film of Au3Pd on Al2O3 | ML-r2SCAN meta-GGA (remark: a learned potential made the glass; this method failed a lab check) | effective work function: 5.13 eV